Surrogate-model predictions (not simulated directly)

Compound; Space group; System; Functional; Remark; Result
ZnGa2GeP4; No. 121; Ga-on-Zn antisite defect (Ga(Zn)); ML-HSE06 hybrid DFT; further charges may be stable; transition level above valence band (+1/0) 2.01 eV
Ti12AlVSbRh; No. 38; -; ML-r2SCAN meta-GGA; -; bulk modulus 122 GPa
cubic Na2O(111)/cubic BAs(110) interface; -; -; ML-r2SCAN+rVV10 with HSE06 band edges; -; valence offset (film less substrate) -0.11 eV
Ca4Au3Ge; No. 139; neutral Au-site vacancy (V(Au)), Au-rich limit; ML-r2SCAN meta-GGA; -; formation energy 1.23 eV